Estimated by a model fitted to DFT

A complex of bromine replacing a silicon atom and substitutional germanium on the silicon sublattice in 3C-SiC in F-43m was studied in ML-predicted HSE06, where its binding energy in the neutral charge state equals -0.03 eV.

Within ML-predicted HSE06, the Hf vacancy next to a Co interstitial in monoclinic HfO2 is found to have a binding energy of the pair in charge state +1 of 3.61 eV.